{"compound": "Ca2AgSb3Ge4", "space_group": "No. 115", "method": "ML-DFT-r2SCAN", "small-sphere absorption in water over the 400–700 nm range [μm²/μm³]": 12.9}
{"compound": "HgZn6Ga8", "space_group": "No. 148", "method": "ML-DFT-r2SCAN", "small-sphere absorption in water over the 400–700 nm range [μm²/μm³]": 4.95}
{"compound": "ScPdZnAl", "space_group": "No. 216", "method": "ML-DFT-r2SCAN", "small-sphere absorption in water over the 400–700 nm range [μm²/μm³]": 20.2}
{"compound": "Hf3Ag5", "space_group": "No. 123", "method": "ML-DFT-r2SCAN", "small-sphere absorption in water over the 400–700 nm range [μm²/μm³]": 18.1}
{"compound": "RaMnAs3", "space_group": "No. 65", "method": "ML-r2SCAN+rVV10", "small-sphere absorption in water over the 400–700 nm range [μm²/μm³]": 15.3}
{"compound": "VCrAu2", "space_group": "P4/mmm", "method": "ML-DFT-r2SCAN", "small-sphere absorption in water over the 400–700 nm range [μm²/μm³]": 12.6}
{"compound": "MnFe2AuO", "space_group": "P4/mmm", "method": "ML-DFT-r2SCAN", "small-sphere absorption in water over the 400–700 nm range [μm²/μm³]": 16.9}
{"compound": "Fe7Ir2", "space_group": "No. 164", "method": "ML-DFT-r2SCAN", "small-sphere absorption in water over the 400–700 nm range [μm²/μm³]": 14.0}
{"compound": "RhPtSn2", "space_group": "No. 26", "method": "ML-DFT-r2SCAN", "small-sphere absorption in water over the 400–700 nm range [μm²/μm³]": 14.6}
{"compound": "Mg2ZnAu4Al", "space_group": "No. 166", "method": "ML-DFT-r2SCAN", "small-sphere absorption in water over the 400–700 nm range [μm²/μm³]": 8.30}
{"compound": "Al5Ru2N6", "space_group": "C2/m", "method": "ML-DFT-r2SCAN", "small-sphere absorption in water over the 400–700 nm range [μm²/μm³]": 15.3}
{"compound": "Zn7Cu3", "space_group": "No. 12", "method": "ML-DFT-r2SCAN", "small-sphere absorption in water over the 400–700 nm range [μm²/μm³]": 11.4}
{"compound": "Ba2Ti2Zn5Ge4", "space_group": "Fmm2", "method": "ML-r2SCAN+rVV10", "small-sphere absorption in water over the 400–700 nm range [μm²/μm³]": 11.7}
{"compound": "HfMgTa8AgGe", "space_group": "No. 160", "method": "ML-DFT-r2SCAN", "small-sphere absorption in water over the 400–700 nm range [μm²/μm³]": 12.8}
{"compound": "AlAu10Zn2", "space_group": "Fmmm", "method": "ML-DFT-r2SCAN", "small-sphere absorption in water over the 400–700 nm range [μm²/μm³]": 24.7}
{"compound": "HfIrSn4", "space_group": "No. 8", "method": "ML-DFT-r2SCAN", "small-sphere absorption in water over the 400–700 nm range [μm²/μm³]": 10.6}
{"compound": "Ag2ZrNiAu2Al3", "space_group": "No. 38", "method": "ML-DFT-r2SCAN", "small-sphere absorption in water over the 400–700 nm range [μm²/μm³]": 14.3}
{"compound": "ordered MnGa0.5Al0.5", "space_group": "No. 187", "method": "ML-DFT-r2SCAN", "small-sphere absorption in water over the 400–700 nm range [μm²/μm³]": 14.9}
{"compound": "Y2Zn12Cu11Ni3Au2", "space_group": "R-3m", "method": "ML-DFT-r2SCAN", "small-sphere absorption in water over the 400–700 nm range [μm²/μm³]": 20.5}
{"compound": "Ir4Au2Bi3", "space_group": "No. 19", "method": "ML-DFT-r2SCAN", "small-sphere absorption in water over the 400–700 nm range [μm²/μm³]": 12.3}
{"compound": "LaCuGa4", "space_group": "Cmcm", "method": "ML-DFT-r2SCAN", "small-sphere absorption in water over the 400–700 nm range [μm²/μm³]": 12.2}
{"compound": "LaIr2Si", "space_group": "No. 63", "method": "ML-DFT-r2SCAN", "small-sphere absorption in water over the 400–700 nm range [μm²/μm³]": 12.5}
{"compound": "Ba6In2N", "space_group": "Fm-3m", "method": "ML-DFT-r2SCAN", "small-sphere absorption in water over the 400–700 nm range [μm²/μm³]": 26.4}
{"compound": "Ti12VRhS24", "space_group": "No. 64", "method": "ML-r2SCAN+rVV10", "small-sphere absorption in water over the 400–700 nm range [μm²/μm³]": 14.1}
{"compound": "Sr2LaPd3Au6", "space_group": "C2/m", "method": "ML-DFT-r2SCAN", "small-sphere absorption in water over the 400–700 nm range [μm²/μm³]": 21.0}
{"compound": "Zr7Al14CuAg10", "space_group": "No. 123", "method": "ML-DFT-r2SCAN", "small-sphere absorption in water over the 400–700 nm range [μm²/μm³]": 14.7}
{"compound": "Tb5YN4", "space_group": "P-3m1", "method": "ML-DFT-r2SCAN", "small-sphere absorption in water over the 400–700 nm range [μm²/μm³]": 25.6}
{"compound": "Ir2AgHf2", "space_group": "No. 127", "method": "ML-DFT-r2SCAN", "small-sphere absorption in water over the 400–700 nm range [μm²/μm³]": 15.2}
{"compound": "BiSrRhGa", "space_group": "R3m", "method": "ML-r2SCAN+rVV10", "small-sphere absorption in water over the 400–700 nm range [μm²/μm³]": 23.8}
{"compound": "V6InBi", "space_group": "No. 200", "method": "ML-DFT-r2SCAN", "small-sphere absorption in water over the 400–700 nm range [μm²/μm³]": 10.3}
{"compound": "Ca2Cu2Au3", "space_group": "No. 63", "method": "ML-DFT-r2SCAN", "small-sphere absorption in water over the 400–700 nm range [μm²/μm³]": 27.1}
{"compound": "LaCo2SnAl", "space_group": "No. 129", "method": "ML-DFT-r2SCAN", "small-sphere absorption in water over the 400–700 nm range [μm²/μm³]": 18.8}